Machine-learning estimates, not calculations

Fm-3m YSe(100) on R3m NiS(02-21) / ML-estimated r²SCAN+rVV10 / interfacial work of separation 2.1 J/m2
orthorhombic PtO2(100) grown on tetragonal SnO2(110) / ML-estimated r²SCAN+rVV10 / interfacial work of separation 1.6 J/m2
P4/nmm BiOF(001) on P4/nmm LaSF(001) / ML-estimated r²SCAN+rVV10 / interfacial work of separation 0.4 J/m2
orthorhombic LaRhO3(001) grown on orthorhombic GdScO3(100) / ML-estimated r²SCAN+rVV10 / interfacial work of separation 3.2 J/m2
P63/mcm Hf5Ge3(10-10) on Pnma GdScO3(100) / ML-estimated r²SCAN+rVV10 (remark: this method failed a lab check: work of separation) / interfacial work of separation 2.7 J/m2
orthorhombic NiGe(101) grown on tetragonal Y2BiO2(103) / ML-estimated r²SCAN+rVV10 / interfacial work of separation 1.5 J/m2
P21 HfZrO4(001) [ferroelectric hafnia (100)] on Pm-3m K3AuO(110) / ML-estimated r²SCAN+rVV10 / interfacial work of separation 0.6 J/m2
Fm-3m SrO(100) on Cmc21 Cs2S3(010) / ML-estimated r²SCAN+rVV10 / interfacial work of separation 0.3 J/m2
Cmcm CaSO4(100) on P63/mmc Sc2O2S(0001) / ML-estimated r²SCAN+rVV10 / interfacial work of separation 0.7 J/m2
cubic SrTl(110) grown on tetragonal MoO2(101) / ML-estimated r²SCAN+rVV10 / interfacial work of separation 1.7 J/m2
film of Li(110) on Sr-terminated SrZrO3(010) / ML-estimated r²SCAN+rVV10 (remark: this method failed a lab check: a work of adhesion's change between two substrates) / interfacial work of separation 0.9 J/m2
Pd(111) on YVO4(100) (zircon structure) / ML-estimated r²SCAN+rVV10 (remark: this method failed a lab check: a work of adhesion's change between two substrates) / interfacial work of separation 0.9 J/m2
hexagonal Hf5Si3(10-11) grown on fcc Cu(100) / ML-estimated r²SCAN+rVV10 / interfacial work of separation 3.4 J/m2
tetragonal NbPd3(112) grown on antifluorite K2Te(111) / ML-estimated r²SCAN+rVV10 (remark: this method failed a lab check: work of separation) / interfacial work of separation 1 J/m2
tetragonal Sr2ZnN2(001) grown on cubic CaF2(111) / ML-estimated r²SCAN+rVV10 / interfacial work of separation 0.5 J/m2
cubic AlSb(110) grown on rhombohedral LaAlO3(10-14) / ML-estimated r²SCAN+rVV10 / interfacial work of separation 1.4 J/m2